ML estimates for materials that may not exist.

When Lu₃Ni₄₂Sn₆Ge₂₀ (lutetium nickel tin germanide) (P6/mmm, #191) is calculated with ML-DFT (r2SCAN), the shear modulus is 69 GPa. When the K-Pd-Hg compound K₃Pd₈Hg (Cm, #8) is calculated with ML-DFT (r2SCAN), the shear modulus is 29.2 GPa. We ran ML-DFT (r2SCAN) on Nd₅Mn₅Ga₂CoSb₃ (P2₁/m, #11) and found that its shear modulus is 41.0 GPa. We ran ML-DFT (r2SCAN) on EuMo₂Co₂N (europium molybdenum cobalt nitride) (P4/mmm, #123) and found that its shear modulus is 84 GPa. We ran ML-r2SCAN+U+rVV10 on NaNbSb₂Mo₃O₁₅ (P1, #1) and found that its shear modulus is 26.2 GPa. When Ti₂Ca₂O₇ (titanium calcium oxide) (C2/m, #12) is calculated with ML-DFT (PBEsol), the shear modulus is 29.8 GPa. We ran ML-DFT (r2SCAN) on CuAg₅Bi₄B₁₀O₂₄ (P1, #1) and found that its shear modulus is 28.6 GPa. We ran ML-r2SCAN+U on AgGdMo₂O₈ (silver gadolinium molybdenum oxide) (P2/c, #13) and found that its shear modulus is 27.5 GPa.